Surrogate-model predictions

surrogate HSE06 run on HfO2 (Pca21), Cu_i-H_i complex (remark: shallow levels aren't counted) finished: +3/+2 level relative to the VBM = 2.04 eV
ML-estimated HSE06 run on beta-Ga2O3 (C2/m), complex of Cd replacing a Ga atom and a Re atom occupying a Ga site (remark: shallow levels aren't counted) finished: transition level above valence band (+1/0) = 2.89 eV
ML-HSE06 run on α-quartz SiO2, Ca on Si's site next to interstitial O (remark: shallow levels aren't counted) finished: +1/0 thermodynamic level (from VBM) = 1.37 eV
ML-estimated HSE06 run on silicon, nearest-neighbour configuration of a single Cr interstitial and a single Na interstitial (remark: shallow levels aren't counted) finished: transition level above valence band (+2/+1) = 0.66 eV
surrogate HSE06 run on SiGe, ordered as zinc blende (the real alloy is random), As at a Si site next to Ba at a Si site (remark: shallow levels aren't counted) finished: E(0/-1) − E_VBM = 0.61 eV
estimated HSE06 run on cubic CdTe, 1NN complex of one P atom in place of a host Te atom with one Ag atom in place of a host Cd atom (remark: shallow levels aren't counted) finished: -1/-2 thermodynamic level (from VBM) = 0.59 eV
estimated HSE06 run on cubic GaAs, Ga substituting for As paired with Sr substituting for Ga (remark: shallow levels aren't counted) finished: transition level for 0/-1 relative to the VBM = 0.52 eV
surrogate HSE06 run on wurtzite GaN, 1NN complex of Mn substituting for Ga with one Fe atom in place of a host Ga atom (remark: shallow levels aren't counted) finished: +2/+1 thermodynamic level (from VBM) = 0.22 eV
ML-HSE06 run on InGaZnO4 (P2/m), Ag on Ga's site next to a vacancy of Ga, an ordered alloy (remark: shallow levels aren't counted) finished: -4/-5 level, VBM-referenced = 2.7 eV
surrogate HSE06 run on rhombohedral LaAlO3, extra, interstitial Cu atom beside a Na_Al substitution (remark: shallow levels aren't counted) finished: -1/-3 level, VBM-referenced = 5.22 eV
estimated HSE06 run on romarchite (SnO), Be_i interstitial beside substitutional Y on the Sn sublattice (remark: shallow levels aren't counted) finished: thermodynamic charge transition level (+2/+1) from the valence band = 0.54 eV
ML-predicted HSE06 run on 2H-AlN, Ta at a site normally held by Al and a single Fe atom replacing Al side by side (remark: shallow levels aren't counted) finished: thermodynamic 0/-1 level above the valence band = 4.83 eV